Machine-learning estimates, not calculations

Crystal; Functional; Remark; Work of interfacial separation [J m-2]
Fm-3m Au(110) on I-43m Pd16S7(110); surrogate r²SCAN+rVV10; -; 2.45
Co2FeAl (110) (Fm-3m) on YPt3 (111) (Pm-3m); surrogate r²SCAN+rVV10; -; 3.56
Sc3InN (100) (Pm-3m) on TcP3 (100) (Pnma); surrogate r²SCAN+rVV10; this method failed a lab check: work of separation; 2.43
CoSi2 (111) (Fm-3m) on NbSi2 (0001) (P6_222); surrogate r²SCAN+rVV10; -; 3.02
Pm-3m MgAu(110) on Fd-3m La2Hf2O7(110); surrogate r²SCAN+rVV10; this method failed a lab check: work of separation; 0.87
C2/c Ta6S(001) on I41/amd Sn(110); surrogate r²SCAN+rVV10; -; 3.48
LaBi (100) (Fm-3m) on Ga2Se3 (010) (Cc); surrogate r²SCAN+rVV10; this method failed a lab check: work of separation; 0.75
V2AlC (0001) (P6_3/mmc) on YB6 (111) (Pm-3m); surrogate r²SCAN+rVV10; -; 4.38